Machine-learning estimates for real and hypothetical materials (not calculations).

| crystal | space group | case | theory | phonon frequency below which 50% of the heat is carried [cm-1] |
|---|---|---|---|---|
| VAl35As18P18 | Pm | at 300 K | ML-DFT (r2SCAN) | 58.1 |
| Ca<sub>5</sub>P<sub>4</sub> (calcium phosphide) | Cmce, no. 64 | 300 K | ML-r²SCAN+rVV10 | 62.5 |
| Ca3Sc2P4 | C2/c | at 300 K | ML-DFT (r2SCAN) | 55.6 |
| Cr<sub>3</sub>Ga<sub>4</sub>O<sub>12</sub>Y | R32, no. 155 | 300 K | ML-r²SCAN+U | 74.8 |
| Zn<sub>2</sub>In<sub>2</sub>S<sub>5</sub> (zinc indium sulfide) | P-3m1, no. 164 | 300 K | ML-DFT (r2SCAN) | 48.0 |
| NaAgAl<sub>2</sub>Se<sub>4</sub> (sodium silver aluminum selenide) | I-4, no. 82 | 300 K | ML-r²SCAN+rVV10 | 29.1 |
| Nd8Te7As7PO | P-1 | at 300 K | ML-r²SCAN+rVV10 | 35.3 |
| AsP | P2<sub>1</sub>/c, no. 14 | 300 K | ML-r²SCAN+rVV10 | 64.8 |
| Ca<sub>2</sub>ClInO<sub>3</sub> | P4/nmm, no. 129 | 300 K | ML-DFT (r2SCAN) | 73.8 |
| Ga<sub>2</sub>Mg<sub>2</sub>S<sub>3</sub>Te<sub>2</sub> | P-3m1, no. 164 | 300 K | ML-r²SCAN+rVV10 | 49.9 |
| Mg<sub>2</sub>CdSb<sub>2</sub> (magnesium cadmium antimonide) | P4<sub>2</sub>/nmc, no. 137 | 300 K | ML-DFT (r2SCAN) | 24.1 |
| In<sub>2</sub>O<sub>5</sub> (indium oxide) | P4<sub>2</sub>/m, no. 84 | 300 K | ML-r²SCAN+U+rVV10 | 54.5 |